Estimates for ideal, clean interfaces

| crystal | functional | remark | work of separation [J/m²] |
|---|---|---|---|
| P63/mmc AuSn(0001) on Imm2 Cu2SnTe3(101) | ML-predicted r2SCAN+rVV10 | - | 1.22 |
| TiO₂ (100) [P4₂/mnm]/tetragonal ScVO₄ (100) | ML-predicted r2SCAN+rVV10 | - | 0.32 |
| Pm-3m PrMg(110) on Fm-3m Co2FeAl(110) | ML-predicted r2SCAN+rVV10 | - | 3 |
| Pm-3m SrMg(111) on I41/amd Mo2N(001) | ML-predicted r2SCAN+rVV10 | - | 2.27 |
| cubic LuMg (100)/rhombohedral Bi₄Se₃ (0001) | ML-predicted r2SCAN+rVV10 | - | 3.68 |
| fcc Ag (110)/hexagonal Ru₂B₃ (101̄2) | ML-predicted r2SCAN+rVV10 | - | 2.53 |
| Pm-3m LaCd(110) on Pm-3m FeCo(110) | ML-predicted r2SCAN+rVV10 | - | 3.04 |
| rhombohedral GeTe (112̄0)/orthorhombic SnS (100) | ML-predicted r2SCAN+rVV10 | - | 0.41 |
| Fm-3m Au(111) on P63/mmc Ta2GaC(0001) | ML-predicted r2SCAN+rVV10 | - | 4.16 |
| cubic NdSe (100)/hexagonal NbN (101̄0) | ML-predicted r2SCAN+rVV10 | - | 2.09 |
| cubic TmAu (100)/tetragonal MoO₂ (001) | ML-predicted r2SCAN+rVV10 | - | 3.63 |
| film of Sn (100) on TaN-terminated TaN (112̄1) (ε-TaN type) | ML-predicted r2SCAN+rVV10 | this method has passed no lab check, and failed one on pairs that react | 2 |